{"formula": "interface between Cu(111) and CaF2(111)", "xc": "ML-r²SCAN+rVV10 with HSE06 band edges", "electron barrier [eV]": 3.99}
{"formula": "interface between Al(001) and SrO(110)", "xc": "ML-r²SCAN+rVV10 with HSE06 band edges", "electron barrier [eV]": 0.77}
{"formula": "interface between Os(0001) and Ca-ended CaTiO3(010)", "xc": "ML-r²SCAN+rVV10 with HSE06 band edges", "electron barrier [eV]": 1.15}
{"formula": "interface between Ag(111) and Li2O(110)", "xc": "ML-r²SCAN+rVV10 with HSE06 band edges", "electron barrier [eV]": 3.91}